| Formula | Functional | Shortest distance across [Å] |
|---|---|---|
| C2/c Cu6Sn5(110) on I-4 Cu2ZnGeTe4(001) | ML-r2SCAN+rVV10 | 2.44 |
| lithium fluoride (100)/iron trigallide (111) interface | ML-r2SCAN+rVV10 | 2.18 |
| 4H SiC(11-20) on P-3m1 SrZn2As2(0001) | ML-r2SCAN+rVV10 | 1.99 |
| indium oxide (100)/scandium niobate (010) (C2/c) interface | ML-r2SCAN+rVV10 | 2.01 |